Surrogate-model predictions

| Crystal | Method | Remark | W_sep [J m-2] |
|---|---|---|---|
| LuMg(111) on a WS2(0001) substrate | surrogate r2SCAN+rVV10 | this method failed a lab check: work of separation | 1.44 |
| Fm-3m GdSb(100) on Im-3m Cs(110) | surrogate r2SCAN+rVV10 | - | 0.89 |
| interface between Ni(001) and TaN-terminated ε-Fe2N-structured Ta2N(11−21) | surrogate r2SCAN+rVV10 | this method has passed no lab check, and failed one on pairs that react | 4.82 |
| Th(111) on an AlTi4N3(0001) substrate | surrogate r2SCAN+rVV10 | - | 3.25 |